Task: estimate the ML-DFT-r2SCAN result for ZrNbPt6 (P4/mmm, tetragonal).
Answer: unscreened plasma frequency 3.0 eV

Task: estimate the ML-DFT-r2SCAN result for ScZr2NiCu2In3 (Amm2, orthorhombic).
Answer: unscreened plasma frequency 2.6 eV

Task: estimate the ML-r2SCAN+rVV10 result for Mg3Cr6Sb3Se8S4 (Cm, monoclinic).
Answer: unscreened plasma frequency 1.1 eV

Task: estimate the ML-r2SCAN+rVV10 result for YAuBi2 (P4/nmm, tetragonal).
Answer: unscreened plasma frequency 4.9 eV

Task: estimate the ML-DFT-r2SCAN result for Sr2Zn3In4Sn (P-4m2, tetragonal).
Answer: unscreened plasma frequency 4.5 eV

Q: What does ML-DFT-r2SCAN give for Ti7Zn16Co8Au (F-43m, cubic)?
A: The unscreened plasma frequency is 1.8 eV.

Q: What does ML-DFT-r2SCAN give for Ta2Tc5Ge2 (I4/mmm, tetragonal)?
A: The unscreened plasma frequency is 3.7 eV.

Task: estimate the ML-DFT-r2SCAN result for Mg5Ag4Ga4 (I4/m, tetragonal).
Answer: unscreened plasma frequency 5.7 eV

Q: What does ML-DFT-r2SCAN give for AlZnGa2Ru2Rh2 (P4mm)?
A: The unscreened plasma frequency is 5.6 eV.

Task: estimate the ML-DFT-r2SCAN result for NiRh2Zn (I-4m2).
Answer: unscreened plasma frequency 3.7 eV

Task: estimate the ML-DFT-r2SCAN result for Ca3Pt8Sb (R3m, rhombohedral).
Answer: unscreened plasma frequency 3.2 eV

Task: estimate the ML-DFT-r2SCAN result for NbTa5Ir2 (P1).
Answer: unscreened plasma frequency 3.7 eV